formula	space group	system	theory	remark	result
tantalum indium oxide (Ta3In7O25)	P4/n	(001) face	an ML model of the study of adsorption in HSE06 (starting from r2SCAN's structures)	-	adsorption energy of S by HSE06 0.4 eV
PdNi2	R-3m	Ni migration by the vacancy mechanism, path: the easiest	ML-r2SCAN on a learned potential's paths	-	migration barrier 0.9 eV
ordered Hf2.25Ti2.75Si3	P-62m	-	ML-r²SCAN	-	bulk modulus 149 GPa
TiSi (110) (Pnma) covered by Pt (111) (Fm-3m)	-	-	ML-r2SCAN+rVV10	this method failed a lab check	work of separation 4.6 J/m²
scandium tungsten carbide (ScWC2)	Pnma	-	ML-r²SCAN	-	shear modulus 140 GPa
gadolinium nickel carbide (GdNiC2)	Amm2	(010) face	ML-r2SCAN+rVV10	-	work function 3.2 eV
zinc iron silver fluoride (Zn3FeAg3F12)	P-1	-	ML-r²SCAN	without LO-TO splitting	highest zone-center phonon frequency 528 cm-1
cesium iron sulfide (CsFeS2)	Immm	(001) face, from the bulk band edges	ML-HSE06	-	ionization energy 4.8 eV
Cs2PbCl6 (111) (Fm-3m)/CdTe (110) (F-43m)	-	-	ML-r2SCAN+rVV10 with HSE06 band edges	-	valence offset (film less substrate) -2.3 eV
cobalt titanium oxide (Co2Ti2O7)	R-3	-	ML-r2SCAN+U	without LO-TO splitting	highest zone-center phonon frequency 795 cm-1
SrCaSi (001) (Pnma) covered by PtSb (10-11) (P6_3/mmc)	-	-	ML-r2SCAN+rVV10	this method failed a lab check	work of separation 2.2 J/m²
calcium scandium molybdenum oxide (Ca2ScMoO6)	P2_1/c	(010) face, from the bulk band edges	ML-HSE06	-	ionization energy 5.0 eV
V2Ga5 on Cd2SeTe(110)	-	-	ML-r2SCAN with HSE06 band edges	this method failed a lab check	electron barrier -0.1 eV
Ge–Si–Te–Se glass (37 at.% Ge, 6 at.% Si, 10 at.% Te and 47 at.% Se)	-	-	ML-r2SCAN+rVV10	a learned potential made the glass	density 4.6 g/cm³
Ca4Fe3P3O12F8	P-1	-	ML-r2SCAN+U	-	estimated band gap 2.5 eV
YTeO4	C2/c	-	ML-PBEsol+U	without LO-TO splitting	highest zone-center phonon frequency 697 cm-1
amorphous Ge21As15Se51In13	-	-	ML-r2SCAN+rVV10	a learned potential made the glass	Young's modulus 26 GPa
ScIr2CuBe2	I4mm	-	ML-r²SCAN	-	plasma energy in r2SCAN 3.7 eV
scandium copper carbide (Sc3CuC)	Pm-3m	(210) face	ML-r²SCAN	-	surface energy 1.6 J/m2
Cu4Ca3Ba6CO15	R3	-	ML-r2SCAN and HSE06	-	electronic permittivity 4.0
CdBa2SeO6	Fm-3m	-	ML-r2SCAN and HSE06	-	static dielectric constant 17
Sc6TlGe2Pd6	P4/mbm	-	ML-r²SCAN	-	shear modulus 42 GPa
Tl2TeO6	P2_12_12_1	-	ML-HSE06	-	estimated band gap 1.1 eV
lanthanum indium telluride (La3InTe6)	Pnnm	-	ML-HSE06	-	estimated band gap 0.7 eV